Estimated by a model fitted to DFT

With ML-estimated r2SCAN+rVV10, we obtain for a film of TeO₂(101) on BaSe(100) a work per unit area to separate the interface into two free surfaces of 0.7 J/m2.
With ML-estimated r2SCAN+rVV10, we obtain for a film of VTc(100) on Ir₂P(100) a work per unit area to separate the interface into two free surfaces of 6.04 J/m2.
Calculations on a film of WP₂(111) on TiN(100) with ML-estimated r2SCAN+rVV10 yield a work per unit area to separate the interface into two free surfaces of 1.81 J/m2.
Calculations on Fm-3m HoTe(100) on Fd-3m ZnGa2O4(100) with ML-estimated r2SCAN+rVV10 (remark: this method failed a lab check: work of separation) yield a work per unit area to separate the interface into two free surfaces of 2.32 J/m2.
With ML-estimated r2SCAN+rVV10, we obtain for a film of BeSiN₂(100) on SnSe(100) (Pnma) a work per unit area to separate the interface into two free surfaces of 1.44 J/m2.
With ML-estimated r2SCAN+rVV10, we obtain for a film of Pt(111) on Rb₂HgO₂(001) (remark: this method failed a lab check: work of separation) a work per unit area to separate the interface into two free surfaces of 0.47 J/m2.
Calculations on a film of Bi₂O₂Te(101) on cubic ZnS(111)B with ML-estimated r2SCAN+rVV10 yield a work per unit area to separate the interface into two free surfaces of 0.94 J/m2.
Calculations on a film of CoAl(110) on BaSrTi₂O₆(100) [perovskite (110)] with ML-estimated r2SCAN+rVV10 (remark: this method failed a lab check: work of separation) yield a work per unit area to separate the interface into two free surfaces of 1.36 J/m2.
Calculations on CuAu(101) on PbF2(110) (fluorite structure) with ML-estimated r2SCAN+rVV10 (remark: this method failed a lab check: a work of adhesion's change between two substrates) yield a reversible work per unit area to separate the interface into two free surfaces of 0.49 J/m2.
With ML-estimated r2SCAN+rVV10, we obtain for a film of cubic NbN(100) on ZnSb₂O₆(100) (remark: this method failed a lab check: work of separation) a work per unit area to separate the interface into two free surfaces of 2.8 J/m2.
Calculations on a film of Nb₅N₆(0001) on PbTe(110) with ML-estimated r2SCAN+rVV10 (remark: this method failed a lab check: work of separation) yield a work per unit area to separate the interface into two free surfaces of 1.38 J/m2.
Calculations on Sc(0001) on MgWO4(−111) (wolframite structure) with ML-estimated r2SCAN+rVV10 (remark: this method failed a lab check: a work of adhesion's change between two substrates) yield a reversible work per unit area to separate the interface into two free surfaces of 3.11 J/m2.